# Estimates from a network trained on simulations for real and hypothetical materials (not first-principles results)

## monoclinic La2O3 (lanthanum oxide) (C2/m, no. 12), (100) slab
ML-r²SCAN+rVV10 results
ionisation energy: 5.03 eV

## K3ThTaSb15N3 (P21/c), (11-1) surface
ML-r²SCAN results
ionisation energy: 3.98 eV